# Estimates from a network trained on simulations for real and hypothetical materials (not simulated directly)

## AlNiTm (space group P-62m, no. 189)
ML-r2SCAN results
resistivity ρ at 300 K: 32.0 uOhm cm

## Ta2La4O11 (space group P-1, no. 2)
ML-r2SCAN results
high-frequency dielectric constant: 4.41

## monolayer HfS2 on Ta(111)
ML-r2SCAN+rVV10 with HSE06 band edges results
remark: this method failed a lab check
Schottky barrier to the conduction band: 0.45 eV

## GaSb0.6875As0.3125–In0.375Al0.625As0.4375Sb0.5625 heterointerface, pseudomorphic on GaSb(001)
ML-HSE06 + spin-orbit coupling results
remark: this method failed a lab check
conduction band lineup (In0.375Al0.625As0.4375Sb0.5625 measured from GaAs0.3125Sb0.6875): 0.49 eV

## GaPd2Y5 (space group I4/mcm, no. 140)
ML-r2SCAN results
predicted electronic band gap: 0.00 eV

## GaIn3P4 (space group P-43m, no. 215), P vacancy defect
ML-r2SCAN+rVV10 with HSE06 band edges results
remark: further charges may be stable
(+/0) thermodynamic transition level above the valence band edge: 1.06 eV

## Au2IrTi2 (space group Cmmm, no. 65)
ML-r2SCAN results
plasma frequency: 4.06 eV

## NiOs on a ZrO2 substrate
ML-r2SCAN results
remark: a learned potential made the glass; this method failed a lab check
effective workfunction Φ_eff: 4.45 eV

## β-Ga1.25Al0.75O3–β-Al0.25In0.25Ga1.5O3 heterointerface, pseudomorphic on β-Al1.25Ga0.75O3(−201)
an ML model of a dielectric-dependent hybrid + spin-orbit coupling results
remark: this method failed a lab check
conduction band lineup (β-Al0.25In0.25Ga1.5O3 measured from β-Al0.75Ga1.25O3): -0.59 eV

## Cr3GeTe9P2 (space group Cmc21, no. 36)
ML-r2SCAN+rVV10 results
predicted electronic band gap: 0.11 eV

## Cd4RuO6 (space group R-3c), at 300 K
ML-r2SCAN results
isotopically pure lattice thermal conductivity: 2.87 W/(m K)

## amorphous Co49B28Ti13Zr10
ML-r2SCAN results
remark: a learned potential made the glass
per-atom formation energy: -0.23 eV/atom